Estimated by a model fitted to DFT

formula & space group & system & method & result \\
\hline
fluorite CeO2 & - & first-neighbour pair formed by In at a site normally held by Ce and P substituting for Ce & ML-estimated HSE06 & neutral binding energy 3.08 eV \\
diamond-cubic Ge & - & In on Ge's site next to interstitial C & ML-HSE06 & binding energy (positive if they attract) (between neutral defects) 0.93 eV \\
polar orthorhombic HfO2 & Pca21 & nearest-neighbor pair of a Nb atom occupying a Hf site and a La atom occupying a Hf site & ML-estimated HSE06 & binding energy evaluated at the conduction band's bottom -0.22 eV \\
monoclinic Ga2O3 & - & complex of substitutional In on the Ga sublattice and an extra, interstitial K atom & ML-predicted HSE06 & binding energy of the neutral pair 0.06 eV \\
bixbyite In2O3 & - & S_O-Fe_i pair & ML-predicted HSE06 & energy lowering upon pairing, S_O(0) + Fe_i(+2) → S_O–Fe_i(+2) 0.22 eV \\
α-quartz SiO2 & P3221 & Ge substituting for Si next to Li replacing a Si atom & estimated HSE06 & energy released by the reaction Ge_Si(0) + Li_Si(+1) → Ge_Si–Li_Si(+1) 0.47 eV \\
α-quartz GeO2 & P3121 & Ga_Ge-Ga_Ge pair & estimated HSE06 & binding energy with pair and constituents neutral 0.9 eV \\
4H-SiC & P63mc & Nb_C substitutional defect paired with S substituting for C at nearest-neighbour distance & ML-predicted HSE06 & binding energy (positive if they attract) (Fermi level at the valence band's top) -0.84 eV \\
wurtzite GaN & P63mc & complex of magnesium on the gallium site and a nickel atom at an interstitial site & estimated HSE06 & binding energy of the neutral pair 2.64 eV \\
rutile TiO2 & - & complex of the As-on-Ti substitution and the Ti vacancy at nearest-neighbour separation & ML-predicted HSE06 & stabilization energy of the pair in As_Ti(-1) + v_Ti(-4) → As_Ti–v_Ti(-5) 0.04 eV \\
monoclinic ZrO2 & - & La in place of one Zr atom next to Sn on the Zr site & ML-estimated HSE06 & binding energy when E_F lies at mid-gap 0.24 eV \\
zinc-blende ZnS & - & first-neighbour pair formed by Mg at a site normally held by Zn and Sn occupying one Zn site & surrogate HSE06 & pair binding energy at total charge +2 0.09 eV \\
α-Al2O3 & - & interstitial Cl next to interstitial Na & ML-HSE06 & binding energy (positive if they attract) (Cl_i(-1) + Na_i(+1) → Cl_i–Na_i(0)) 0.91 eV \\
β-Si3N4 & - & P atom occupying a N site next to an O atom at an interstitial site & ML-predicted HSE06 & pair binding energy at total charge 0 2.16 eV \\
cubic Sc2O3 & Ia-3 & first-neighbour pair formed by I occupying one O site and Al substituting for Sc & estimated HSE06 & binding energy of the pair in charge state +1 1.17 eV \\
bulk 2H-WS2 & - & Cu on W's site next to Sn on W's site & ML-predicted HSE06 & binding energy (positive if they attract) (Cu_W(0) + Sn_W(0) → Cu_W–Sn_W(0)) 0.29 eV \\